Surrogate-model predictions (not first-principles results):

[ML-r²SCAN] intermetallic NaIn2Ga (Pnma, #62): ε2^inter(0.5 eV) = 53
[ML-r²SCAN] intermetallic Mg3Pd4 (R-3, #148): ε2^inter(0.5 eV) = 83
[ML-r²SCAN] AgPt2Sr4 (R-3m): ε2^inter(0.5 eV) = 43.6
[ML-r²SCAN] Ca2PtPdN (P4/mmm): ε2^inter(0.5 eV) = 17.3
[ML-r²SCAN] Co4Ho3Nb2P9Rh6 (P1, #1): ε2^inter(0.5 eV) = 41.3
[ML-r²SCAN] Ba4CaNb3O12 (Im-3m): ε2^inter(0.5 eV) = 0.391
[ML-r2SCAN+rVV10] copper titanium telluride (CuTi2Te4) (P4_2nm, #102): ε2^inter(0.5 eV) = 19.3
[ML-r²SCAN] Au2CaMg2Sb4Y (I4/mmm, #139): ε2^inter(0.5 eV) = 15.8
[ML-r²SCAN] intermetallic Sc3Al2Pt4 (C2/m, #12): ε2^inter(0.5 eV) = 69
[ML-r²SCAN] intermetallic Sc2Mg3Zn (P6_3/mmc, #194): ε2^inter(0.5 eV) = 87
[ML-r²SCAN] intermetallic Ca7Pt2Au2 (Imm2, #44): ε2^inter(0.5 eV) = 55
[ML-r²SCAN] intermetallic RhNbFe6 (P4/mmm, #123): ε2^inter(0.5 eV) = 65
[ML-r²SCAN] intermetallic Ca2FeAu (Pmc2_1, #26): ε2^inter(0.5 eV) = 57
[ML-r²SCAN] Ba8AlZn3Cu16Pt12 (P4): ε2^inter(0.5 eV) = 46
[ML-r²SCAN] intermetallic YAuAl3 (Cmcm, #63): ε2^inter(0.5 eV) = 41.2
[ML-r2SCAN+rVV10] yttrium tin bismuth selenide (Y6SnBi2Se3) (C2/m, #12): ε2^inter(0.5 eV) = 7.7